Surrogate-model predictions

When body-centered cubic W(100) with an orthorhombic Ag3Sn(001) overlayer is calculated with ML-estimated r2SCAN+rVV10, the interface separation energy is 3.4 J/m².

We ran ML-estimated r2SCAN+rVV10 on orthorhombic LaRh(001) with a cubic Co2MnGa(100) overlayer and found that its interface separation energy is 3.1 J/m².

We ran ML-estimated r2SCAN+rVV10 on body-centered cubic Ta(111) with a hexagonal Zr(0001) overlayer and found that its interface separation energy is 4.3 J/m².

We ran ML-estimated r2SCAN+rVV10 on a Fe(110)/PtSi(210) stack (remark: this method has passed no lab check, and failed one on pairs that react) and found that its work of interfacial separation per unit area is 3.1 J/m².

When monoclinic ScAl3N4(010) [wurtzite (11-20)] with an orthorhombic ZnGeN2(010) overlayer is calculated with ML-estimated r2SCAN+rVV10, the interface separation energy is 4.3 J/m².

We ran ML-estimated r2SCAN+rVV10 on Fm-3m Rb2PtCl6(111) on Pbam Pb3O4(110) and found that its interface separation energy is 0.3 J/m².

When cubic InP(110) with a rhombohedral NaInSe2(11-20) overlayer is calculated with ML-estimated r2SCAN+rVV10, the interface separation energy is 1 J/m².

We ran ML-estimated r2SCAN+rVV10 on tetragonal TaAs(101) with a tetragonal VNi3(112) overlayer and found that its interface separation energy is 3.8 J/m².

We ran ML-estimated r2SCAN+rVV10 on P63/mmc Ti3SiC2(0001) on P63/mmc Na3Sb(10-10) (remark: this method failed a lab check: work of separation) and found that its interface separation energy is 1.3 J/m².

We ran ML-estimated r2SCAN+rVV10 on fcc Cu(111) with a tetragonal MnPd(001) overlayer and found that its interface separation energy is 3 J/m².

We ran ML-estimated r2SCAN+rVV10 on I4/mmm Gd2BiO2(101) on R-3m HgIn(10-14) and found that its interface separation energy is 1 J/m².

We ran ML-estimated r2SCAN+rVV10 on cubic HfRu(110) with a L12 PaIr3(100) overlayer and found that its interface separation energy is 5 J/m².